ML estimates for real and hypothetical materials (not calculations).

Calculations on Pd4Cu3Cr2 (C2/m) with ML-DFT (r2SCAN) yield a predicted band gap of 0.00 eV.